Surrogate-model predictions

GaN, Lu_Ga-V_Ga pair, q = -3, wurtzite by ML-HSE06 -> migration enthalpy 2.51 eV
SiC in F-43m, vacancy-mediated Cu_C (V_C partner), q = +1, 3C by estimated r2SCAN -> migration barrier 4.56 eV
Si in Fd-3m, Cr interstitial [+2], diamond-cubic by ML-HSE06 -> energy barrier for diffusion (excluding formation) 0.86 eV
bixbyite Sc2O3, Se in interstitial configuration [0] by surrogate r2SCAN -> migration barrier 1.36 eV
zinc-blende GaSb, 0 state of Ar on interstitial sites by surrogate HSE06 -> migration barrier 1.01 eV
MgO, +3 state of interstitial Bi atoms, rock-salt by ML-estimated r2SCAN -> migration barrier 2.2 eV
ZrO2 in P42/nmc, K migration by the interstitial mechanism, tetragonal, charge +1 by estimated HSE06 -> activation energy for migration 1.66 eV
zircon, ZrSiO4, interstitial Ni atoms [+3] by estimated r2SCAN -> energy barrier for diffusion (excluding formation) 0.57 eV